Estimated by a model fitted to DFT

{"formula": "P4/mmm CoPt(001) on Fd-3m NdPt2(110)", "xc": "ML-estimated r2SCAN+rVV10", "work of separation [J/m²]": 3.93}
{"formula": "KGa3(112) grown on SrAgP(10-10)", "xc": "ML-estimated r2SCAN+rVV10", "work of separation [J/m²]": 1.12}
{"formula": "Pca21 ZrO2(100) on Ibam Ba2ZnSb2(010)", "xc": "ML-estimated r2SCAN+rVV10", "work of separation [J/m²]": 0.86}
{"formula": "Ba2Bi2O5(10-1) grown on RbNdSe2(0001)", "xc": "ML-estimated r2SCAN+rVV10", "work of separation [J/m²]": 0.66}